Predictions of a model fitted to DFT for possibly hypothetical materials (not simulated directly):

ML-r2SCAN meta-GGA gives the LuSi/GaSb(110) contact a γ_int of 0.37 J/m^2.
ML-r2SCAN meta-GGA gives the Zr2Ag/Si(111) contact, with segregated La a γ_int of -0.87 J/m^2.
ML-r2SCAN meta-GGA predicts that the V3Pt/InGaP2(001) contact has a γ_int of 0.43 J/m^2.
ML-r2SCAN meta-GGA predicts that the La3Se4/Ga2AsP(110) contact has a γ_int of 0.68 J/m^2.
ML-r2SCAN meta-GGA predicts that the Ta5B6/AlN(10-10) contact has a γ_int of 2.90 J/m^2.
ML-r2SCAN meta-GGA predicts that RuB2 on CdTe(110) has a γ_int of 1.52 J/m^2.
ML-r2SCAN meta-GGA gives the V/6H-SiC(0001) contact a γ_int of 0.69 J/m^2.
ML-r2SCAN meta-GGA gives the HfZn2/F-terminated diamond(111) contact a γ_int of -4.10 J/m^2.
ML-r2SCAN meta-GGA gives Ca on AlGaN2(10-10) a γ_int of -0.27 J/m^2.
ML-r2SCAN meta-GGA predicts that Zr3In on N-terminated diamond(001) has a γ_int of 0.96 J/m^2.
ML-r2SCAN meta-GGA predicts that PtSn2 on AlP(110) has a γ_int of 0.93 J/m^2.
ML-r2SCAN meta-GGA gives the MoB/BAs(110) contact a γ_int of 2.12 J/m^2.
ML-r2SCAN meta-GGA gives the Mg2Cu/AlN(10-10) contact a γ_int of 1.65 J/m^2.
ML-r2SCAN meta-GGA gives WB2 on CdS(0001) a γ_int of 1.29 J/m^2.
ML-r2SCAN meta-GGA gives the NbSi2/ZnO(10-10) contact a γ_int of 1.26 J/m^2.
ML-r2SCAN meta-GGA predicts that the CuAl/Cd2SeTe(001) contact has a γ_int of 0.85 J/m^2.
ML-r2SCAN meta-GGA predicts that the Er5Si3/ZnO(0001) contact has a γ_int of -5.07 J/m^2.
ML-r2SCAN meta-GGA gives the PdPb2/Si(111) contact a γ_int of 0.40 J/m^2.
ML-r2SCAN meta-GGA predicts that the VP/Si(111) contact, with segregated Se has a γ_int of 1.28 J/m^2.
ML-r2SCAN meta-GGA predicts that the ScIr2/AlGaAs2(001) contact has a γ_int of 0.42 J/m^2.
ML-r2SCAN meta-GGA gives the AuGa2/Si(110) contact, with segregated Hf a γ_int of 0.55 J/m^2.
ML-r2SCAN meta-GGA gives PdSb on Ga2AsSb(001) a γ_int of 0.59 J/m^2.
ML-r2SCAN meta-GGA gives the Hf/GaSb(110) contact a γ_int of 0.00 J/m^2.
ML-r2SCAN meta-GGA gives the Pt3Ga/InP(110) contact a γ_int of 0.20 J/m^2.